Machine-learning estimates for known or invented materials

Within ML-r²SCAN, amorphous Al52Sr48 oxide (remark: a learned potential made the glass) is found to have a static dielectric constant of 10.6.

amorphous Al42Si37Zn13Mg8 oxide was studied in ML-r²SCAN (remark: a learned potential made the glass), where its static dielectric constant equals 7.03.